Surrogate-model predictions

ML-HSE06 predicts that the nearest-neighbour configuration of a single Y atom replacing Zr and a single Ag atom replacing Hf in Hf0.5Zr0.5O2 in hafnia's polar orthorhombic form, with Hf and Zr in alternate (001) planes has a binding energy of the pair in charge state -1 of 0.51 eV.

ML-estimated HSE06 gives a nearest-neighbor pair of a K atom at an interstitial site and Sb in place of one Ga atom in wurtzite GaN a binding energy, neutral complex from neutral partners of -0.23 eV.

estimated HSE06 gives Mn at a site normally held by Hf paired with substitutional C on the O site at nearest-neighbour distance in monoclinic HfO2 a binding energy of the -1 complex of 1.86 eV.

ML-HSE06 gives P occupying one Si site directly beside a single Mn interstitial in 4H-SiC [P63mc] a pair binding energy for a Fermi level at the conduction band's bottom of 0.74 eV.

ML-HSE06 predicts that a defect pair of vanadium in an interstitial position and an Al substitutional on Y in cubic yttrium(III) oxide has a binding energy Eb (Al_{Y}^0 + vanadium_{i}^- → (Al_{Y}–vanadium_{i})^-, > 0 is attractive) of 1.28 eV.

ML-predicted HSE06 predicts that Mg on the Ga sublattice paired with Y at a site normally held by Ga at nearest-neighbour distance in β-Ga2O3 has a binding energy of the neutral pair of 0.1 eV.

surrogate HSE06 gives a nearest-neighbor pair of a C atom at an interstitial site and Zr at a Ge site in quartz-type GeO2 a binding energy (positive if they attract) (Zr_Ge(0) + C_i(+2) → Zr_Ge–C_i(+2)) of 0.55 eV.

estimated HSE06 predicts that the nearest-neighbour configuration of an interstitial Fe atom and Zn on the Sn sublattice in rutile SnO2 has a binding energy (Fermi level at the valence band's top) of 1.22 eV.

ML-estimated HSE06 gives H at an interstitial site adjacent to the Mo-on-Ga substitution in zinc-blende GaAs a pair binding energy (Mo_Ga(+1) + H_i(-1) → Mo_Ga–H_i(0)) of 1.09 eV.

ML-estimated HSE06 gives the 1NN complex of interstitial Si with N at an interstitial site in diamond cubic Si [Fd-3m] a binding energy with pair and constituents neutral of 3.02 eV.

ML-HSE06 predicts that Lu at a La site paired with a Sr_Al substitution in rhombohedral LaAlO3 has an energy released by the reaction Lu_La(0) + Sr_Al(+2) → Lu_La–Sr_Al(+2) of 0.52 eV.

ML-predicted HSE06 predicts that the As_O substitutional defect and the Ni_i defect side by side in hexagonal La2O3 has a pair binding energy at total charge +2 of 0.69 eV.